Estimates, from a fitted model

# ML-estimated energy gap [eV]; ML-estimated static dielectric constant ε(0); ML-estimated formation enthalpy [eV/atom]; ML-estimated atomic volume Ω [Å³]; ML-estimated Debye temperature θ_D [K]
BiSeCl: 1.52 37.4 -0.67 27 150
Ba2HgS3: 2.43 15.0 -1.71 29 200
LiMg2V3O10: 3.00 9.5 -2.60 12.1 510
Tl2Be3Se4 (space group C2/c): 2.19 19.1 -0.71 22 200
Hg4Sb3BrO8: 2.63 14.2 -1.01 18.0 180
Sm2HoV4BiO16: 2.96 17.3 -2.84 14.0 370
Tb1.92Y0.08Ti2O7: 3.53 77 -3.65 11.8 530
In1.6Y0.4S3: 1.41 19.4 -1.05 22 270
K6Sm2Sb2Te2Se9: 1.46 15.4 -1.25 31 180
ScAsO4: 5.57 12.2 -2.58 11.3 580
TiBrP (space group Pmmn): 0.71 23.4 -1.21 22 250
KCo2B0.85As0.15Br2O3 (space group R32): 3.63 5.3 -1.66 21 230
Sb2Bi4O11 (space group P-1): 2.74 29.3 -1.43 14.1 310
Cs2PdBr4: 1.95 4.69 -1.44 42 110
Cs5.4K0.6Dy21Se34Cl: 1.80 13.6 -2.05 30 190
CsPb0.1Sn0.9I3: 1.27 30.8 -1.03 46 120
Co(GeP)3: 0.87 25.4 -0.25 16.8 470
Ga2NiSe4: 1.17 11.4 -0.66 22 220
Li2MgGeO4 (space group P21/c): 5.93 6.6 -2.50 11.0 580
BeAg2Te4Ge: 0.95 12.0 -0.17 28 190
Sn0.95Ge0.05Te: 0.24 170 -0.30 31 200
NaBiHgSe3: 1.21 35.2 -0.53 27 150
BeAg2Ge0.92Sn0.08S4: 2.79 8.7 -0.52 19.7 290
RbTa3(SeO6)2: 3.93 30.8 -2.29 15.2 310
Sc0.1Te5Sb2Ge1.9: 0.52 115 -0.20 30 180
RbAg2InS3: 2.14 10.6 -0.67 25 180
Cu6AsS5Cl: 1.55 10.9 -0.30 17.6 280
La4FeSb2S9.92Se0.08: 1.01 22.8 -1.63 23 260
Tl2Cd(SnSe3)2: 1.48 21.7 -0.45 29 150
K2Sb3AgSe6: 1.39 26.5 -0.55 29 160
CdCl1.8Br0.2 (space group Pnnm): 5.50 8.5 -1.34 25 180
Na1.84K0.16SnO3: 4.06 10.1 -1.97 12.6 460